Values estimated by a neural network for materials that may not exist (not calculations).

When PtCe (Pnma) is calculated with ML-r²SCAN, the bulk modulus is 85 GPa.

We ran ML-r2SCAN+rVV10 on SnFeCd$_{12}$As$_{25}$P (C2/c) and found that its bulk modulus is 51.4 GPa.

We ran ML-r²SCAN on V$_{3}$HfNiNa$_{3}$O$_{12}$ (Ia$\bar{3}$) and found that its bulk modulus is 88 GPa.

We ran ML-PBEsol on Pd$_{8}$Sb$_{2}$P (C2/m) and found that its bulk modulus is 162 GPa.

We ran ML-r²SCAN on Ce2EuSi2S8 (Cc) and found that its bulk modulus is 43.9 GPa.

When CoPbF$_{5}$ (C2/c) is calculated with ML-r2SCAN+U, the bulk modulus is 57 GPa.

We ran ML-r²SCAN on SiPbO4 (I41md) and found that its bulk modulus is 195 GPa.

We ran ML-r2SCAN+D4 on Ge$_{2}$S$_{3}$ (R$\bar{3}$) and found that its bulk modulus is 17.3 GPa.

When CrK$_{3}$O$_{6}$ (Cmc2$_{1}$) is calculated with ML-r²SCAN, the bulk modulus is 24.4 GPa.

We ran ML-r2SCAN+rVV10 on Sr2AsO (I4/mcm) and found that its bulk modulus is 54 GPa.

We ran ML-r²SCAN on Cu$_{2}$Ga$_{2}$GeTeSe$_{5}$ (P$\bar{1}$) and found that its bulk modulus is 43.4 GPa.

We ran ML-r²SCAN on Co$_{4}$Sc$_{8}$Hf$_{9}$Si$_{12}$ (Immm) and found that its bulk modulus is 130 GPa.